These calculated values have been blurred a little, so none is exact.

The segregation energy from bulk Ge that approximate DFT-HSE06 assigns to tellurium occupying the germanium site at the interface of GaAs grown on (001)-oriented germanium (areal density 1.55 × 10¹⁴ cm⁻²) is about -0.3 eV.
The table lists the approximate DFT-HSE06 pair binding energy for neutral defects (energy cost of separating the pair) for the Hf-Mg pair (HfAl–MgAl) in rhombohedral perovskite lanthanum aluminium oxide as 5.2 eV.
Q: What is the approximate DFT-HSE06 pair binding energy for neutral defects (energy cost of separating the pair) for the Al-vacancy pair (AlSi–VN) in beta-trisilicon tetranitride (No. 176)? A: 3.60 eV.
With the approximate DFT-HSE06 functional, the charge-state transition level (+1/+2) referenced to the VBM for the Cl-Zn pair (ClO–ZnAl) in alpha-aluminum(III) oxide works out to about 0.81 eV.
Note on P_As at the In₀.₂₅Ga₀.₇₅As/GaAs(001) interface (areal density 1.56 × 10¹⁴ cm⁻²): ΔE for solute transfer (bulk GaAs → bulk In₀.₂₅Ga₀.₇₅As) with approximate DFT-HSE06 is about -0.06 eV.
According to approximate r2SCAN+rVV10 with HSE06 band edges, the ΔEv (bottom layer relative to the top layer) for BN on HfSeS (remark: this method failed a lab check: barrier for holes) equals about 0.35 eV.
Using approximate DFT-HSE06, we find that the relative energy (N site in bulk-like Al₀.₂₅Ga₀.₇₅N vs. main interface site) for P_N at the Al₀.₂₅Ga₀.₇₅N/GaN(0001) interface (areal density 2.85 × 10¹⁴ cm⁻²) is 0.31 eV.
Question: For a Σ17(410) grain boundary in Mo with S in hole 1 and O in hole 2, what is the E_seg per defect in approximate LDA (VASP, on a learned potential's structure)? Answer: about -1.61 eV.
The approximate DFT-HSE06 energy barrier for migration within the (0 0 1) plane for Ga migration by the interstitial mechanism in MoS2 (P63/mmc, bulk 2H, charge +1) (remark: r2SCAN's barrier changed by -0.12 eV from the smaller supercell to the larger, so it may not be converged in the cell's size) is 1.83 eV.
